Formula; Symmetry; Method; Remark; Result
tetragonal As2CrLaMg; I-4m2, no. 119; ML-r2SCAN; -; K_0 68 GPa
amorphous Bi54Co28Ta18 oxide; -; ML-r2SCAN+rVV10; a learned potential made the glass; Young's modulus 59 GPa